ML estimates (not calculations)

Formula  Symmetry  Case  Functional  Remark  Result
MoScBaRbO6  F-43m  -  ML-DFT-r2SCAN  -  bulk elastic modulus 153 GPa
Mn4MgP2O12  P-43m  -  ML-DFT-HSE06  -  high-frequency dielectric constant ε_∞ 3.70
C14H11IN2S  P-1  -  ML-r2SCAN+rVV10  -  CBM effective mass 5.8 m₀
LaScO3–Ba0.5Pb0.5HfO3 heterointerface, coherently strained to (001)-oriented PbHfO3  -  -  an ML model of a dielectric-dependent hybrid + SOC  this method failed a lab check  valence band step from the second layer to the first layer -0.46 eV
InNiLiF6  P4_2nm  -  ML-r2SCAN+U  -  CBM effective mass 0.62 m₀
TlBF4  Pnma  -  ML-DFT-HSE06  -  estimated energy gap 6.93 eV
C3H9SBr  P2_1/m  -  ML-DFT-HSE06  -  estimated energy gap 5.50 eV
SnPa2O6  P-1  -  ML-DFT-r2SCAN  -  m_h* 1.64 m₀
BaSr2O3  Fddd  (010) slab  ML-r2SCAN+rVV10  -  E_vac − E_VBM 3.51 eV
IrY3O6  R-3  N_O defect  ML-DFT-HSE06  further charges may be stable  acceptor level (0/-1) above E_v 0.87 eV
interface between CoPd and amorphous HfSiO4, with 4.5 interfacial O atoms per nm²  -  -  ML-DFT-r2SCAN  a learned potential made the glass  work per unit area to separate the interface without relaxation 1.39 J/m2
CuS2  Pa-3  -  ML-DFT-r2SCAN  -  electrical resistivity at 300 K 35.9 μΩ-cm
Ag3YF6  R-3c  (0001) slab, from the bulk band edges  ML-DFT-HSE06  -  E_vac − E_VBM 7.82 eV
Fm-3m BaSe(100) deposited on Pa-3 PtAs2(100)  -  -  ML-r2SCAN+rVV10 with HSE06 band edges  -  valence band step from the substrate to the film -1.00 eV
TaS2/ZrSe3 monolayer contact  -  -  ML-r2SCAN+rVV10  -  energy per unit area to separate the interface into unrelaxed slabs 0.32 J/m2
Fm-3m Ag(111) on Cm AlGa3N4(010) [wurtzite (11-20)]  -  -  ML-r2SCAN+rVV10  this method failed a lab check  work of separation 1.23 J/m2
non-crystalline Zr–Hf–Al–O–N (30.8 at.% Zr, 6.2 at.% Hf, 1.5 at.% Al, 32 at.% O and 29.5 at.% N)  -  -  ML-r2SCAN+rVV10  a learned potential made the glass  gravimetric density 6.24 g/cm^3
Al3Ir2Co  P4/mmm  -  ML-DFT-r2SCAN  -  formation energy from the elements -0.88 eV/atom
BaHf0.25Ti0.75O3–SrSnO3 heterointerface, coherently strained to (001)-oriented LaInO3  -  -  an ML model of a dielectric-dependent hybrid + SOC  this method failed a lab check  conduction band step from the first layer to the second layer -0.02 eV
Hf7Ca2O16  R-3  Al_Hf defect, in the growth that favours it most  ML-r2SCAN with HSE06 band edges  further charges may be stable  defect formation enthalpy with the Fermi energy at midgap 0.39 eV
CeIn5Sn7P7Rh36  Im-3m  (110) slab  ML-DFT-r2SCAN  -  surface energy γ 1.69 J/m2
CaAl3Ga7Cu2Ni4  P-1  -  ML-DFT-r2SCAN  -  unscreened plasma frequency 4.57 eV
NiZn4Na3F12  Im-3  -  ML-DFT-HSE06  -  estimated energy gap 0.00 eV
Y4SiNi4P2S3  R-3m  -  ML-DFT-r2SCAN  -  formation energy from the elements -1.46 eV/atom
Au5W5Cu4V2Ta2  I-4m2  -  ML-DFT-r2SCAN  -  unscreened plasma frequency 3.27 eV
AuZnBa6  I4/mmm  (112) slab  ML-DFT-r2SCAN  -  E_vac − E_F 2.41 eV
W3TaC3  Pm-3m  (310) slab  ML-DFT-r2SCAN  -  surface energy γ 2.32 J/m2
Ta(110) on YF3(010) (β-YF3 type)  -  -  ML-r2SCAN+rVV10  this method failed a lab check  work of separation 0.66 J/m2
In2MnSe2S2  C2  -  ML-r2SCAN+rVV10  -  formation energy from the elements -0.79 eV/atom
β-Al0.75In0.5Ga0.75O3/β-Al0.75Ga1.25O3 on β-Al0.25In0.25Ga1.5O3(001)  -  -  an ML model of a dielectric-dependent hybrid + SOC  this method failed a lab check  conduction band step from the first layer to the second layer 0.48 eV
P-4m2 Ga2AsP(100) [zincblende (110)] on a Pmc2_1 ScAlN2(110) [wurtzite (10-10)] substrate, coincidence cell 4  -  -  ML-r2SCAN+rVV10  this method failed a lab check  work of separation 1.30 J/m2
LiPbFeF6  P-1  -  ML-r2SCAN+U  -  formation energy from the elements -2.75 eV/atom